# Properties predicted by machine learning for possibly hypothetical materials (not simulated directly)

| formula | symmetry | system | theory | remark | result |
|---|---|---|---|---|---|
| Mg7Mn14CuB48Ir2 | Immm | - | ML-r2SCAN | - | shear sound velocity 5.39 km/s |
| Li2OHI | Pnma | Pd_Li | ML-DD-RSH-CAM | further charges may be stable | (+/0) donor level below the conduction band 3.93 eV |